Approximate values: calculated results with some random noise added.

In approximate r2SCAN+rVV10 with HSE06 band edges, the conduction-band edge of WSi₂N₄ above that of Mo₀.₂₅W₀.₇₅S₂ associated with a WSi₂N₄/Mo₀.₂₅W₀.₇₅S₂ van der Waals heterostructure is about 1.23 eV.
The approximate r2SCAN+rVV10 with HSE06 band edges functional places the conduction-band edge of GeH above that of HfSe₂ for a GeH/HfSe₂ van der Waals heterostructure (remark: unreliable, as it has next to no gap) at about 1.51 eV.
System: the complex formed by a substitutional Mg impurity at the Ti site and a vacancy on the O sublattice in rutile O₂Ti (P4₂/mnm, tetragonal) (remark: sensitive to the host's soft mode); functional: approximate r²SCAN; lowest energy found at a separation of 4.57 Å relative to the nearest-neighbor pair (charge state 0): 0.07 eV.
Next is the complex formed by a substitutional Sc impurity at the Hf site and a substitutional Y impurity at the Hf site in monoclinic HfO₂ (P2₁/c, monoclinic), where approximate HSE puts the binding energy of the complex (neutral pair from neutral constituents, > 0 is attractive) at about 0.77 eV.
Method: approximate r2SCAN+rVV10 with HSE06 band edges; property: valence-band edge of WSSe above that of BiOCl; structure: a BiOCl/WSSe van der Waals heterostructure (remark: this method failed a lab check: barrier for holes); value: about 2.46 eV.
Approximate r²SCAN E_m (3D) for the Nb–vacancy pair moving on the Au sublattice in fcc Au: 1.14 eV.
[approximate r2SCAN (VASP, unrelaxed, k points: 2, spin orbit: False)] The ΔE_seg (bulk reference) for Sn for Ge in plane 1 (site 3, with 1 Ni, 1 Ge and 2 Si as neighbours) at a contact of amorphous Ni0.50(Si,Ge)0.50 on Si0.5Ge0.5, sample 2 is about -0.14 eV.
Method: approximate r2SCAN+rVV10; property: interfacial cleavage energy; structure: In(101)/LiTaO₃(11−20) (lithium niobate type) (remark: this method failed a lab check: a work of adhesion's change between two substrates); value: about 0.8 J/m².
In the case of a CaFI/CdBr₂ van der Waals heterostructure (remark: this method failed a lab check: barrier for holes), the valence-band edge of CdBr₂ above that of CaFI from approximate r2SCAN+rVV10 with HSE06 band edges is -0.39 eV.
For a system consisting of the complex formed by a substitutional Sc impurity at the Hf site and a substitutional Ta impurity at the Hf site in HfO₄Zr (Pc, monoclinic, ordered alloy), the approximate HSE metastable (−2/−3) triple acceptor level above the valence band is 5.35 eV.
This section concerns Si in place of Al or Ga at the interface of Al0.25Ga0.75N on GaN(0001) (2.85×10¹⁴ per cm²), whose E(Al site, bulk Al₀.₂₅Ga₀.₇₅N) − E(main interface site) in approximate HSE is 0.0 eV.
Estimated E_m (3D) for interstitial P diffusion in zinc-blende BN (q=-1) (remark: The r2SCAN search in the smaller supercell gave a path whose top lies 0.3 eV above this path's highest saddle in that same cell) (approximate HSE): about 5.59 eV.
The approximate HSE number for the binding energy of the complex (neutral pair from neutral constituents, > 0 is attractive) of the complex formed by a substitutional In impurity and an interstitial H atom in Si-I is 1.6 eV.
What does approximate HSE give for the binding energy of the complex (neutral pair from neutral constituents, > 0 is attractive) of C on O's site next to interstitial Cu in α-Al2O3 (R-3c) (remark: a level of C_O–Cu_i may be missing)? 6.10 eV.
